Machine-learning estimates for possibly hypothetical materials (not calculations).

Q: What does ML-r2SCAN+rVV10 give for amorphous Al$_2$O$_3$-Li$_2$O (47 mol% Li$_2$O, balance Al$_2$O$_3$) (remark: a learned potential made the glass)?
A: The density is 2.61 g/cm³.

Task: estimate the ML-r²SCAN result for UKS$_3$ [P6$_3$/mmc].
Answer: mean lattice thermal conductivity with one isotope of each element at 300 K by the Boltzmann equation in r2SCAN 1.38 W/(m K)

Q: What does ML-r2SCAN+rVV10 with HSE06 band edges give for hexagonal GaN (10$\bar{1}$0)/anti-K2NiF4-type Ca$_4$P$_2$O (110), coincidence cell 2?
A: The valence offset (film less substrate) is -1.75 eV.

Task: estimate the ML-r²SCAN result for the (111) surface of TaRu3C [Pm-3m].
Answer: work function 5.14 eV